Surrogate-model predictions

crystal  symmetry  system  functional  remark  result
HfZrO4  Pc  zinc atom occupying a hafnium site next to a F_i interstitial, an ordered alloy  surrogate HSE06  -  complex binding energy, Zn_Hf(-1) + F_i(0) → Zn_Hf–F_i(-1) 1.19 eV
crystalline InGaZnO4, with Ga and Zn ordered in rows  -  Sr_Ga substitutional defect next to one Lu atom in place of a host In atom  estimated HSE06  -  equilibrium binding energy at mid-gap 0.04 eV
polar orthorhombic HfO2  Pca21  nearest-neighbor pair of a manganese interstitial and magnesium in place of one hafnium atom  ML-estimated HSE06  -  binding energy associated with Mg_Hf(-2) + Mn_i(+4) → Mg_Hf–Mn_i(+2) 2.8 eV
bulk 2H-MoS2  -  Al substituting for Mo as a nearest neighbour of an extra Cl atom between lattice sites  estimated HSE06  shallow levels aren't counted  thermodynamic 0/-1 level above the valence band 0.11 eV
CdTe  -  diffusing F interstitials [-1], zinc-blende  ML-predicted r2SCAN  -  kinetic barrier to long-range diffusion 0.91 eV
litharge-type SnO  -  Pd atom at an interstitial site in charge state +1  estimated r2SCAN  -  rate-limiting migration barrier 0.62 eV
θ-Al2O3  -  Ni_Al-Ti_Al complex  surrogate HSE06  -  binding energy of the neutral pair 2.58 eV
β-Ga2O3  -  1NN complex of the K interstitial with F on the O sublattice  estimated HSE06  -  binding energy in the neutral charge state -0.36 eV